Surrogate-model predictions for known or invented materials (not first-principles results)

ML-r2SCAN+U run on Pd2Ni2F7 (space group P-6) finished: Young's modulus of elasticity = 73 GPa
ML-DFT (LDA) run on Ag3SnP2 (space group P6/mmm) finished: Young's modulus of elasticity = 61 GPa
ML-DFT (r2SCAN) run on Y5Co2Al (space group I4/mcm) finished: Young's modulus of elasticity = 53 GPa
ML-DFT (r2SCAN) run on TlLaCr2O8 (space group P4/nnc) finished: Young's modulus of elasticity = 55 GPa
ML-DFT (r2SCAN) run on Cu2Zn9Ga3 (space group P-3m1) finished: Young's modulus of elasticity = 79 GPa
ML-r2SCAN+U run on CaCu2TeO5 (space group Fmmm) finished: Young's modulus of elasticity = 103 GPa
ML-DFT (r2SCAN) run on Zr5TiRh6 (space group C2/m) finished: Young's modulus of elasticity = 157 GPa
ML-r2SCAN+rVV10 run on ordered TlInSe0.5S1.5 (space group Fmm2) finished: Young's modulus of elasticity = 40.3 GPa
ML-DFT (r2SCAN) run on Rh3Cu2P (space group P-3m1) finished: Young's modulus of elasticity = 180 GPa
ML-DFT (r2SCAN) run on Pb2SnN3 (space group Cmc2_1) finished: Young's modulus of elasticity = 76 GPa
ML-r2SCAN+rVV10 run on RaSr2MgGe2O8 (space group P-3m1) finished: Young's modulus of elasticity = 152 GPa
ML-r2SCAN+rVV10 run on NaLaS2 (space group R-3m) finished: Young's modulus of elasticity = 66 GPa
ML-r2SCAN+rVV10 run on Cd4Po2OS (space group R3m) finished: Young's modulus of elasticity = 34.1 GPa
ML-r2SCAN+U run on Be2NiAl2GeO8 (space group P2_1/c) finished: Young's modulus of elasticity = 348 GPa
ML-r2SCAN+U run on Sr2GdTi2W3O12 (space group Cm) finished: Young's modulus of elasticity = 214 GPa
ML-DFT (r2SCAN) run on Y4Er4ScTaZn2Ge4 (space group C2/m) finished: Young's modulus of elasticity = 114 GPa
ML-DFT (r2SCAN) run on TaAg2Ge (space group Fm-3m) finished: Young's modulus of elasticity = 66 GPa
ML-DFT (r2SCAN) run on La3ZrAl7SnPo4 (space group C222) finished: Young's modulus of elasticity = 78 GPa
ML-DFT (r2SCAN) run on ordered K1.5Li0.5PbO3 (space group C2/m) finished: Young's modulus of elasticity = 96 GPa
ML-DFT (r2SCAN) run on Na6Sr3BP5 (space group C2/c) finished: Young's modulus of elasticity = 54 GPa
ML-DFT (r2SCAN) run on FeCoSb2 (space group P-3m1) finished: Young's modulus of elasticity = 150 GPa
ML-DFT (r2SCAN) run on Nd2C2S (space group C2/c) finished: Young's modulus of elasticity = 111 GPa
ML-DFT (r2SCAN) run on Cs2RbMn(ON)6 (space group P2_1/c) finished: Young's modulus of elasticity = 17.1 GPa
ML-r2SCAN+rVV10 run on LiGa4Al4 (space group I4/mmm) finished: Young's modulus of elasticity = 59 GPa
ML-DFT (r2SCAN) run on BaZnAl4CSe6 (space group P21/m) finished: Young's modulus of elasticity = 73 GPa
ML-DFT (r2SCAN) run on Zr6Ta2NbV16Ir9 (space group R3m) finished: Young's modulus of elasticity = 248 GPa
ML-DFT (r2SCAN) run on LaAlN (space group P4/nmm) finished: Young's modulus of elasticity = 127 GPa
ML-DFT (r2SCAN) run on Pd4RuSi (space group Pmc2_1) finished: Young's modulus of elasticity = 161 GPa
ML-DFT (r2SCAN) run on TiAg4Pt (space group P63mc) finished: Young's modulus of elasticity = 108 GPa
ML-DFT (r2SCAN) run on ScZr2Pt2 (space group P4/mbm) finished: Young's modulus of elasticity = 114 GPa
ML-DFT (r2SCAN) run on Sc2Ga2Cu18Ge5C (space group Cm) finished: Young's modulus of elasticity = 136 GPa
ML-DFT (r2SCAN) run on Y2GeIn2Sn4 (space group Cmmm) finished: Young's modulus of elasticity = 68 GPa